Machine-learning estimates, not calculations

4H-SiC (P63mc), Ti_Si–Cl_Si center | surrogate HSE06 | association energy (E_F = E_v + E_g/2, positive if bound): 0.43 eV
monoclinic HfO2, Hf_i–Zr_Hf center | ML-estimated HSE06 | association energy (Zr_Hf (q = 0) + Hf_i (q = -2) -> (Zr_Hf-Hf_i) (q = -2), positive if bound): 0.65 eV